Surrogate-model predictions for known or invented materials (not first-principles results):

Within ML-r2SCAN shifted to the HSE06 gap, cubic O6SnSr2Ti in Fm-3m is found to have an onset of direct absorption at 1 per μm of 5.05 eV.
monoclinic HfO3PbS2 in C2/m was studied in ML-r2SCAN shifted to the HSE06 gap, where its onset of direct absorption at 1 per μm equals 3.11 eV.
monoclinic CuNb2O6 in C2/m was studied in ML-r2SCAN shifted to the HSE06 gap, where its onset of direct absorption at 1 per μm equals 3.89 eV.
Si4H6FO6In in C2/m was studied in ML-r2SCAN+rVV10 shifted to the HSE06 gap, where its onset of direct absorption at 1 per μm equals 6.67 eV.
Cs2CAtO6 in C2/m was studied in ML-r2SCAN+U shifted to the HSE06 gap, where its onset of direct absorption at 1 per μm equals 2.70 eV.
orthorhombic As7Ba2Ca2Ga3Si in P222 was studied in ML-r2SCAN+rVV10 shifted to the HSE06 gap, where its onset of direct absorption at 1 per μm equals 1.30 eV.
TiIn2CoB2O9 in P-42m was studied in ML-r2SCAN+U shifted to the HSE06 gap, where its onset of direct absorption at 1 per μm equals 3.87 eV.
Within ML-r2SCAN shifted to the HSE06 gap, K4Au3Br in R-3m is found to have an onset of direct absorption at 1 per μm of 2.37 eV.